Machine-learning estimates, not calculations

We ran ML-estimated r2SCAN+rVV10 on CuPd(110) on top of Mo2C(110) (remark: this method has passed no lab check, and failed one on pairs that react) and found that its interfacial work of separation is 3.8 J/m2.
When tetragonal NbP(001) on top of orthorhombic PbBr2(001) is calculated with ML-estimated r2SCAN+rVV10 (remark: this method failed a lab check: work of separation), the interfacial work of separation is 1.5 J/m2.
When Pm-3m ThRh3(100) on I-42m Cu2ZnSiTe4(001) is calculated with ML-estimated r2SCAN+rVV10 (remark: this method failed a lab check: work of separation), the interfacial work of separation is 2.8 J/m2.
When cubic LaSe(100) on top of hexagonal CaAgAs(10-10) is calculated with ML-estimated r2SCAN+rVV10 (remark: this method failed a lab check: work of separation), the interfacial work of separation is 1.2 J/m2.
We ran ML-estimated r2SCAN+rVV10 on cubic YIr2(111) on top of hexagonal ScB2(0001) and found that its interfacial work of separation is 5.7 J/m2.
When cubic ThNiSn(110) on top of cubic La2Zr2O7(110) is calculated with ML-estimated r2SCAN+rVV10, the interfacial work of separation is 1 J/m2.
When SiO2(101) [P41212] on top of rhombohedral Ba3V2O8(0001) is calculated with ML-estimated r2SCAN+rVV10, the interfacial work of separation is 1 J/m2.
We ran ML-estimated r2SCAN+rVV10 on P-31m Li2ZrF6(10-10) on P3121 AlAsO4(10-12) and found that its interfacial work of separation is 0.6 J/m2.
We ran ML-estimated r2SCAN+rVV10 on rhombohedral PtCoO2(0001) on top of hexagonal BeO(0001)B (remark: this method failed a lab check: work of separation) and found that its interfacial work of separation is 3.1 J/m2.
When cubic Mo3Si(110) on top of orthorhombic CrB(010) is calculated with ML-estimated r2SCAN+rVV10, the interfacial work of separation is 5.6 J/m2.
We ran ML-estimated r2SCAN+rVV10 on Pm-3m YbIn(110) on R-3c NaNO3(10-11) (remark: this method failed a lab check: work of separation) and found that its interfacial work of separation is 1.2 J/m2.
When Fm-3m Al(100) on Im-3m Nb(100) is calculated with ML-estimated r2SCAN+rVV10, the interfacial work of separation is 3.9 J/m2.